Task: estimate the ML model of the study of a defect (r2SCAN, against HSE06's band edges) result for Ne_i in Zn3WN4 (space group I-43m, No. 217) (remark: further charges may be stable).
Answer: ΔE_f of the defect at midgap under optimal growth conditions for its formation 3.04 eV

Q: What does ML-r2SCAN+rVV10 give for BeAl2C2 (space group P-3m1)?
A: The isotope-pure κ_ph at room temperature, averaged over directions (BTE, r2SCAN) is 29.4 W/(m·K).